{"compound": "amorphous SiO2/HfO2 with an oxide layer of 50% Ga and 50% U", "method": "ML-DFT (r2SCAN)", "remark": "a learned potential made the glass; this method failed a lab check; the HfO2 is largely crystalline", "change in threshold voltage [V]": -0.028}
{"compound": "WLi2Se4 bilayer", "method": "ML-r²SCAN+rVV10", "remark": "this method failed a lab check", "energy per unit area required to separate the layers [J/m^2]": 0.212}